Task: estimate the ML-HSE06, on the structure from r²SCAN result for Sr3Zr2Pd(BO3)6 (P-1).
Answer: optical dielectric constant ε_∞ calculated with HSE06 3.50

Q: What does ML-DFT-r2SCAN give for KCd4ScTe6 (#164)?
A: The ε_elec from r2SCAN is 7.27.

Q: What does ML-DFT-HSE06 give for Na4PdP2S8 (#2)?
A: The clamped-ion dielectric permittivity ε(∞) is 4.26.

Q: What does ML-DFT-r2SCAN give for Ti2RuO6 (#60)?
A: The ε_elec from r2SCAN is 9.4.

Q: What does ML-DFT-r2SCAN give for MnZnP7 (#1)?
A: The ε_elec from r2SCAN is 17.0.

Q: What does ML-r²SCAN+rVV10 and HSE06 give for RhRu11O48 (C2)?
A: The clamped-ion dielectric permittivity ε(∞) is 4.19.

Q: What does ML-DFT-r2SCAN give for SiH9Pt2C3 (#2)?
A: The ε_elec from r2SCAN is 4.39.

Task: estimate the ML-DFT-r2SCAN result for LiCaBe2(BO3)2F (Cc).
Answer: ε_elec from r2SCAN 2.62